Surrogate-model predictions

sapphire (Al2O3), Zr–Co complex (Zr(Al)–Co(i)) by estimated HSE06 hybrid DFT -> complex binding energy for (Zr(Al)-Co(i))^+1 from Zr(Al)^0 + Co(i)^+1 (positive if bound) 0.73 eV
beta-Ga2O3 [C2/m, #12], P–Ga complex (P(Ga)–Ga(i)) by ML-HSE06 hybrid DFT -> complex binding energy for neutral defects (positive if bound) 1.63 eV
GaAs, Be–Re complex (Be(Ga)–Re(Ga)) by ML-estimated HSE06 hybrid DFT -> complex binding energy for (Be(Ga)-Re(Ga))^+1 from Be(Ga)^-1 + Re(Ga)^+2 (positive if bound) 0.47 eV
3C-SiC, Be–Sb complex (Be(C)–Sb(Si)) by estimated HSE06 hybrid DFT -> complex binding energy for (Be(C)-Sb(Si))^-1 from Be(C)^-2 + Sb(Si)^+1 (positive if bound) 1.71 eV
InGaZnO4 [P2/m, #10], Br–vacancy complex (Br(O)–Va(Ga)), ordered alloy phase by surrogate HSE06 hybrid DFT -> complex binding energy for neutral defects (positive if bound) 4.49 eV
c-In2O3, Ge–Ge complex (Ge(In)–Ge(In)) by ML-HSE06 hybrid DFT -> complex binding energy for (Ge(In)-Ge(In))^+2 from Ge(In)^+1 + Ge(In)^+1 (positive if bound) -0.3 eV
monoclinic HfO2 [P21/c], Al on Hf's site next to Na on Hf's site by ML-HSE06 hybrid DFT -> complex binding energy for (Al(Hf)-Na(Hf))^-1 from Al(Hf)^-1 + Na(Hf)^0 (positive if bound) 1.35 eV
GaN, Be–Cr complex (Be(i)–Cr(i)) by ML-predicted HSE06 hybrid DFT -> complex binding energy for (Be(i)-Cr(i))^+4 from Be(i)^+2 + Cr(i)^+2 (positive if bound) -1.37 eV
monoclinic ZrO2, Cu–Na complex (Cu(i)–Na(i)) by ML-predicted HSE06 hybrid DFT -> complex binding energy for (Cu(i)-Na(i))^+4 from Cu(i)^+3 + Na(i)^+1 (positive if bound) -0.28 eV
wurtzite BeO [P63mc, #186], F–P complex (F(O)–P(O)) by surrogate HSE06 hybrid DFT -> complex binding energy for (F(O)-P(O))^0 from F(O)^+1 + P(O)^-1 (positive if bound) 1.17 eV
HfZrO4 [Pc, #7], Al–vacancy complex (Al(Zr)–Va(O)), ordered alloy phase by ML-predicted HSE06 hybrid DFT -> complex binding energy for Fermi energy at the conduction band edge (positive if bound) -0.25 eV
Si, S–Cr complex (S(Si)–Cr(i)) by surrogate HSE06 hybrid DFT -> complex binding energy for (S(Si)-Cr(i))^+1 from S(Si)^0 + Cr(i)^+1 (positive if bound) 1.23 eV